amorphous Te80Ge14Ga6 by an ML model of a learned potential => density 5.4 g/cm^3
amorphous As52Ge19Se26S3 by an ML model of a learned potential => density 4.4 g/cm^3
amorphous GeO2-Ta2O5 (molar ratio 74.2:25.8) by an ML model of a learned potential => density 4.7 g/cm^3
amorphous As73Ta27 oxynitride with 8% N by an ML model of a learned potential => density 4.8 g/cm^3
amorphous Ga2O3-Al2O3-Y2O3 (molar ratio 60:35:5) by an ML model of a learned potential => density 3.9 g/cm^3
amorphous SiO2-La2O3-Al2O3 (molar ratio 78:12.8:9.1) by an ML model of a learned potential => density 3.2 g/cm^3
amorphous Ga38Se20As16Ge13Te13 by an ML model of a learned potential => density 4.9 g/cm^3
amorphous Si82Ge18 by an ML model of a learned potential => density 4.0 g/cm^3
amorphous Se81V11As8 by an ML model of a learned potential => density 4.2 g/cm^3
amorphous Ga10Se8Te60S22 by an ML model of a learned potential => density 5.0 g/cm^3
amorphous Te41S40Si19 by an ML model of a learned potential => density 3.5 g/cm^3
amorphous Te78Ge22 by an ML model of a learned potential => density 5.4 g/cm^3
amorphous SiO2-SrO-La2O3 (molar ratio 48.6:40.9:10.5) by an ML model of a learned potential => density 4.1 g/cm^3
amorphous Si0.63Sr0.32Y0.05O1.27N0.26 by an ML model of a learned potential => density 3.4 g/cm^3
amorphous As32Sb15Ge3Te40Se10 by an ML model of a learned potential => density 5.4 g/cm^3
amorphous Si0.71Al0.29O1.21N0.43 by an ML model of a learned potential => density 2.6 g/cm^3